Surrogate-model predictions

Crystal  System  Theory  Migration barrier [eV]
monoclinic HfO<sub>2</sub>  silicon hopping between interstitial positions, net charge 0  ML-DFT-HSE06  2.32